Estimated by a model fitted to DFT

{"compound": "Fm-3m YSb(100) on R-3c IrF3(10-11)", "method": "surrogate r2SCAN+rVV10", "remark": "this method failed a lab check: work of separation", "separation work [J m⁻²]": 2.98}
{"compound": "P6/mmm YGa2(0001)/Fd-3m C(111) interface", "method": "surrogate r2SCAN+rVV10", "remark": "this method failed a lab check: work of separation", "separation work [J m⁻²]": 4.64}
{"compound": "Fm-3m KBr(100) on P4/nmm PrOI(001)", "method": "surrogate r2SCAN+rVV10", "separation work [J m⁻²]": 0.16}
{"compound": "P6_3/mmc Ti2GaC(0001)/Pm-3m NiAl(111) interface", "method": "surrogate r2SCAN+rVV10", "separation work [J m⁻²]": 4.39}
{"compound": "I-42d AgAlSe2(110) on P21/c La2Si2O7(001)", "method": "surrogate r2SCAN+rVV10", "separation work [J m⁻²]": 0.95}
{"compound": "Cc Cu2GeSe3(010)/Amm2 BaTiO3(100) interface", "method": "surrogate r2SCAN+rVV10", "separation work [J m⁻²]": 0.58}
{"compound": "Fm-3m ScB12(111)/P-31m CaSb2O6(11-20) interface", "method": "surrogate r2SCAN+rVV10", "remark": "this method failed a lab check: work of separation", "separation work [J m⁻²]": 3.74}
{"compound": "Pm-3m SrZrO3(110) on P42/mnm GeO2(110)", "method": "surrogate r2SCAN+rVV10", "separation work [J m⁻²]": 1.17}
{"compound": "R3m InGaZnO4(11-20)/Fm-3m CaF2(110) interface", "method": "surrogate r2SCAN+rVV10", "separation work [J m⁻²]": 0.93}
{"compound": "C2 Ni5Ge3(100)/F-43m HoNiSb(110) interface", "method": "surrogate r2SCAN+rVV10", "remark": "this method failed a lab check: work of separation", "separation work [J m⁻²]": 2.56}
{"compound": "Pnma SrRuO3(010) on P4/nmm NdOBr(001)", "method": "surrogate r2SCAN+rVV10", "remark": "this method failed a lab check: work of separation", "separation work [J m⁻²]": 0.65}
{"compound": "Fd-3m HfMo2(111)/Fm-3m LaMg3(111) interface", "method": "surrogate r2SCAN+rVV10", "separation work [J m⁻²]": 3.68}